Crystal & Symmetry & Theory & Interband part of Im ε(ω) at a photon energy of 0.75 eV \\
\hline
Ba2Sr6Mg & Immm & ML-r2SCAN meta-GGA & 38.7 \\
Hf$_{8}$Ti$_{12}$Cr$_{5}$Rh$_{15}$ & C2/m & ML-r2SCAN meta-GGA & 50.3 \\
Ca$_{3}$RhO$_{3}$ & C2/m & ML-r2SCAN meta-GGA & 3.56 \\
Pa$_{2}$Ni$_{9}$P & R3m & ML-r2SCAN meta-GGA & 55 \\
Ba5NiPt2 & P-4 & ML-r2SCAN meta-GGA & 31.9 \\
Co$_{2}$NiCu & P4/mmm & ML-r2SCAN meta-GGA & 48.2 \\
BaPd$_{2}$Zn$_{3}$ & P6/mmm & ML-r2SCAN meta-GGA & 40.0 \\
Ba$_{3}$Al$_{4}$ & Cmcm & ML-r2SCAN meta-GGA & 26.3 \\
Ir$_{2}$VGa & I4/mmm & ML-r2SCAN meta-GGA & 28.8 \\
TiTaNi$_{6}$ & Ia$\bar{3}$ & ML-r2SCAN meta-GGA & 19.9 \\
WPt2O6 & P-31m & ML-r2SCAN meta-GGA & 15.5 \\
TiRh3Ge2 & P63/mmc & ML-r2SCAN meta-GGA & 30.0 \\
Ca$_{2}$PtRuC & P4/mmm & ML-r2SCAN meta-GGA & 30.3 \\
Ca$_{3}$Co$_{2}$Cu$_{3}$ & C2/m & ML-r2SCAN meta-GGA & 40.9 \\
YPt$_{2}$Sn & Fm$\bar{3}$m & ML-r2SCAN meta-GGA & 53 \\
Pu$_{2}$Te$_{5}$ & Cmcm & ML-r2SCAN+rVV10 & 24.8 \\
Mg$_{3}$Rh$_{4}$Ga & P4/mmm & ML-r2SCAN meta-GGA & 22.4 \\
SrCa$_{3}$Ag$_{48}$ & Pccm & ML-r2SCAN meta-GGA & 44.7 \\
MoRh$_{5}$Sn$_{4}$ & P4/mmm & ML-r2SCAN meta-GGA & 44.3 \\
Y$_{2}$Ge$_{2}$Sn & Cmmm & ML-r2SCAN meta-GGA & 40.0 \\
MgCr$_{2}$Cu$_{6}$ & P6/mmm & ML-r2SCAN meta-GGA & 53 \\
TaCoNiIr & Pmmm & ML-r2SCAN meta-GGA & 26.6 \\
Zr$_{6}$TaOs$_{2}$RuPt$_{2}$ & P$\bar{3}$m1 & ML-r2SCAN meta-GGA & 59 \\
Sc3Fe12La & P4/mmm & ML-r2SCAN meta-GGA & 49.4 \\
Zr$_{4}$GeAl$_{3}$ & Pm$\bar{3}$m & ML-r2SCAN+rVV10 & 38.8 \\
Ta$_{7}$In$_{14}$Te$_{4}$Pd$_{3}$ & P6$_{3}$22 & ML-r2SCAN meta-GGA & 35.2 \\
La$_{2}$V$_{2}$Zn$_{3}$ & R3c & ML-r2SCAN meta-GGA & 48.5 \\
BaMg$_{13}$ & Fm$\bar{3}$c & ML-r2SCAN meta-GGA & 96 \\
GdLa$_{12}$ & Imm2 & ML-r2SCAN meta-GGA & 70 \\
CeTa$_{2}$Al$_{24}$B$_{4}$Ir$_{4}$ & Pnma & ML-r2SCAN meta-GGA & 33.3 \\
LaScCo$_{2}$Be$_{4}$ & Amm2 & ML-r2SCAN meta-GGA & 49.4 \\
Li$_{3}$Y$_{2}$F & Cmcm & ML-r2SCAN+rVV10 & 32.3 \\